Machine-learning estimates for possibly hypothetical materials.

Formula, Space group, Case, Method, Remark, Result
"AlGaSb (Al content 81.25%)/InAlAs (In content 68.75%) heterostructure, strained to InAs0.9375Sb0.0625 (001)", -, -, ML-HSE06 with spin–orbit coupling, this method failed a lab check, conduction band discontinuity ΔEc (positive if higher in In0.6875Al0.3125As) -1.02 eV
Be27PoS26, R3m, "(11-20) surface, from the bulk band edges", ML-r2SCAN, -, ionisation energy 5.47 eV
Rb2NaZn2Cl7, "I4/mmm, tetragonal", -, ML-r²SCAN+rVV10, -, effective mass (holes) 1.97 m₀
MgV17Mo7O42, "P3, trigonal", -, ML-r²SCAN+U, -, formation energy -2.41 eV atom⁻¹
NaV3O8, "P-3m1, trigonal", -, ML-r2SCAN, -, predicted bandgap energy 1.97 eV
LiH4IO6·H2O, "P-1, triclinic", -, ML-r²SCAN+rVV10, -, formation energy -0.98 eV atom⁻¹
Na6SeS5, "Cmmm, orthorhombic", temperature: 300, ML-r²SCAN+rVV10, -, "κL (avg., isotopically pure, 300 K, r2SCAN-BTE) 1.65 W/mK"
amorphous Si46Zr43La11 oxide, -, -, ML-r²SCAN+rVV10, a learned potential made the glass, ΔE_form -3.34 eV atom⁻¹
KClO3(101), "Pnma, orthorhombic", from the bulk band edges, ML-r²SCAN+rVV10, -, ionisation energy 6.78 eV
amorphous Sb49Mg39Y12 oxynitride with 11% N, -, -, an ML model of a learned potential, -, density 4.55 g/cc
Sc3InS6, Cmc21, -, ML-HSE06, -, high-frequency dielectric constant 6.93
bct In, -, Pt as a dilute alloying solute, ML-r2SCAN, -, heat of solution ΔH_sol from the pure element -0.41 eV
PtAl (100)/Sr3Ti2O7 (001) interface, -, -, ML-r²SCAN+rVV10 with HSE06 band edges, this method failed a lab check, electron barrier height 0.29 eV
LuHg, "Pm-3m, cubic", -, ML-r2SCAN, -, bulk resistivity at room temperature 20.6 μΩ-cm
GeC, "P63mc, hexagonal", Ge on the C site (Ge_C), ML-r²SCAN with HSE06 band edges, further charges may be stable, E(+/0) - E_VBM 0.25 eV
Ag8Ir8O27, R3m, -, ML-r2SCAN, -, G-modulus 81 GPa